Estimates for ideal, clean interfaces

We ran ML-predicted r2SCAN+rVV10 on the interface between Zn(0001) and tetragonal zirconia-structured HfO$_{2}$(101) (remark: this method failed a lab check: a work of adhesion's change between two substrates) and found that its work of separation is 0.48 J/m2.
We ran ML-predicted r2SCAN+rVV10 on cubic CoAl(100) on tetragonal Zr$_{3}$Ge(100) and found that its work of separation is 5.2 J/m2.
When Ti(0001) on Ni2Si(101) (Co2Si structure) is calculated with ML-predicted r2SCAN+rVV10 (remark: this method has passed no lab check, and failed one on pairs that react), the work of separation is 4.69 J/m2.
When the interface between Mg(0001) and Pb-terminated PbTiO$_{3}$(100) is calculated with ML-predicted r2SCAN+rVV10 (remark: this method failed a lab check: a work of adhesion's change between two substrates), the work of separation is 0.65 J/m2.
When D022 NbGa$_{3}$(001) on L12 ScRh$_{3}$(100) is calculated with ML-predicted r2SCAN+rVV10, the work of separation is 5.5 J/m2.
When trigonal Ta$_{2}$C(01$\bar{1}$1) on orthorhombic CrSBr(001) is calculated with ML-predicted r2SCAN+rVV10 (remark: this method failed a lab check: work of separation), the work of separation is 0.54 J/m2.
We ran ML-predicted r2SCAN+rVV10 on Cmmm Ta5B6(010) on I4/mcm KInTe2(110) (remark: this method failed a lab check: work of separation) and found that its work of separation is 1.54 J/m2.
We ran ML-predicted r2SCAN+rVV10 on monoclinic MgV$_{2}$O$_{6}$(001) on ε-GaSe(0001) and found that its work of separation is 0.25 J/m2.
We ran ML-predicted r2SCAN+rVV10 on rhombohedral BiFeO$_{3}$(11$\bar{2}$0) on tetragonal Ca$_{4}$Sb$_{2}$O(001) and found that its work of separation is 1.23 J/m2.
We ran ML-predicted r2SCAN+rVV10 on Cmce Bi2TeO6(010) on I41/amd TiO2(112) and found that its work of separation is 1.48 J/m2.
We ran ML-predicted r2SCAN+rVV10 on β-Mo$_{2}$N(100) on trigonal Ni$_{2}$In$_{3}$(0001) and found that its work of separation is 2.24 J/m2.
When Cmc21 Si2N2O(100) on P3121 AlPO4(10-10) is calculated with ML-predicted r2SCAN+rVV10, the work of separation is 2.38 J/m2.
We ran ML-predicted r2SCAN+rVV10 on γ′-Cu$_{3}$Al(100) on WC-type MoP(10$\bar{1}$1) and found that its work of separation is 3.21 J/m2.
We ran ML-predicted r2SCAN+rVV10 on fcc Co(110)/orthorhombic Ag2BaSnSe4(001) (remark: this method failed a lab check: work of separation) and found that its work of separation is 1.96 J/m2.
We ran ML-predicted r2SCAN+rVV10 on rhombohedral NaTlO$_{2}$(10$\bar{1}$4) on cubic RbCl(100) and found that its work of separation is 0.34 J/m2.
When tetragonal LaOBr(001) on tetragonal ThOS(001) is calculated with ML-predicted r2SCAN+rVV10, the work of separation is 0.66 J/m2.